| compound | functional | remark | result |
|---|---|---|---|
| LaScO3/YInO3 on BiScO3(001) | an ML model of a dielectric-dependent hybrid with spin–orbit coupling | this method failed a lab check | conduction-band offset (YInO3 minus LaScO3) -1.31 eV |
| KTaxSb1−xO3 (x = 0.75)/SrxPb1−xTiO3 (x = 0.5) on SrTiO3(001) | an ML model of a dielectric-dependent hybrid with spin–orbit coupling | this method failed a lab check | conduction-band offset (Sr0.5Pb0.5TiO3 minus KTa0.75Sb0.25O3) -0.21 eV |
| PbZrxTi1−xO3 (x = 0.75)/SrSnO3 on LaInO3(001) | an ML model of a dielectric-dependent hybrid with spin–orbit coupling | this method failed a lab check | conduction-band offset (SrSnO3 minus PbZr0.75Ti0.25O3) -0.65 eV |
| Sr0.5Ca0.5SnO3/Sr0.5Pb0.5Sn0.75Ti0.25O3 on NdGaO3(001) | an ML model of a dielectric-dependent hybrid with spin–orbit coupling | this method failed a lab check | conduction-band offset (Sr0.5Pb0.5Sn0.75Ti0.25O3 minus Sr0.5Ca0.5SnO3) 0.34 eV |
| LaScO3/BaTiO3 on PbSnO3(001) | an ML model of a dielectric-dependent hybrid with spin–orbit coupling | this method failed a lab check | conduction-band offset (BaTiO3 minus LaScO3) -2.77 eV |
| LaLuO3/NaNbO3 on LSAT(001) | an ML model of a dielectric-dependent hybrid with spin–orbit coupling | this method failed a lab check | conduction-band offset (NaNbO3 minus LaLuO3) -3.66 eV |
| PbSnO3/KTaO3 on LaScO3(001) | an ML model of a dielectric-dependent hybrid with spin–orbit coupling | this method failed a lab check | conduction-band offset (KTaO3 minus PbSnO3) 0.08 eV |
| PbHfO3/PbHf0.25Sn0.75O3 on Sr0.5Pb0.5ZrO3(001) | an ML model of a dielectric-dependent hybrid with spin–orbit coupling | this method failed a lab check | conduction-band offset (PbHf0.25Sn0.75O3 minus PbHfO3) -0.16 eV |